Machine-learning estimates, not calculations

diamond cubic Si (Fd-3m), Li at an interstitial site next to Mn at an interstitial site (Li_i–Mn_i) by estimated HSE => pairing energy (positive = bound) for neutral pair from neutral constituents 0.49 eV
Ge (Fd-3m), Ta migration by the interstitial mechanism, diamond-cubic, charge +1 by surrogate r²SCAN => migration barrier 1.57 eV
C-type Y2O3, Hf-for-Y substitution next to Cl at an interstitial site (Hf_Y–Cl_i) by ML-estimated HSE (remark: shallow levels aren't counted) => (1+/0) thermodynamic transition level above the valence band edge 2.34 eV
bixbyite In2O3 (Ia-3), vacant O site next to F at an interstitial site (Va_O–F_i) by estimated HSE (remark: shallow levels aren't counted) => (2+/1+) thermodynamic transition level above the valence band edge 0.15 eV
monoclinic ZrO2 (P21/c), B on Zr's site next to interstitial N by ML-predicted HSE => pairing energy (positive = bound) for B_Zr^× + N_i^•• ⇌ (B_Zr-N_i)^•• 3.07 eV
wurtzite ZnO, P-for-Zn substitution next to a Si-for-Zn substitution (PZn–SiZn) by ML-predicted HSE (remark: shallow levels aren't counted) => (5+/3+) thermodynamic transition level above the valence band edge 1.1 eV
cubic BAs, Si-for-B substitution next to a Ti-for-B substitution (SiB–TiB) by ML-estimated HSE (remark: shallow levels aren't counted) => (1+/0) thermodynamic transition level above the valence band edge 1.75 eV
monoclinic Al2O3 (C2/m), diffusion of interstitial As, θ-phase, 5+ charge state by ML-estimated HSE => migration barrier 2.21 eV
2H-MoS2 (P63/mmc), F-for-S substitution next to a Sc-for-Mo substitution (FS–ScMo) by ML-estimated HSE => pairing energy (positive = bound) for F_S^• + Sc_Mo′ ⇌ (F_S-Sc_Mo)^× 1.43 eV
h-BN (P63/mmc), interstitial C next to interstitial Ni by ML-predicted HSE => pairing energy (positive = bound) for n-type limit, E_F = E_c 1.57 eV
m-HfO2, Li at an interstitial site next to Li at an interstitial site (Li_i–Li_i) by surrogate HSE (remark: shallow levels aren't counted) => (2+/0) thermodynamic transition level below the conduction band edge 0.7 eV
Si2N2O (Cmc21), Na on Si's site next to Sn on Si's site by ML-HSE (remark: shallow levels aren't counted) => (1+/0) thermodynamic transition level above the valence band edge 0.84 eV
wurtzite GaN (P63mc), Ge on Ga's site next to Ti on Ga's site by estimated HSE => pairing energy (positive = bound) for Ge_Ga^• + Ti_Ga^• ⇌ (Ge_Ga-Ti_Ga)^•• -0.44 eV
ceria (CeO2), B-for-Ce substitution next to a C-for-Ce substitution (BCe–CCe) by ML-HSE => pairing energy (positive = bound) for B_Ce^• + C_Ce^•• ⇌ (B_Ce-C_Ce)^••• 1.37 eV
cubic ZnSe (F-43m), diffusion of the F_Se-Va_Se complex, zinc-blende, 1+ charge state by ML-estimated r²SCAN => migration barrier 2.16 eV
cubic Sc2O3 (Ia-3), diffusion of the I_O-Va_O complex, bixbyite, 1+ charge state by ML-predicted r²SCAN => migration barrier 3.17 eV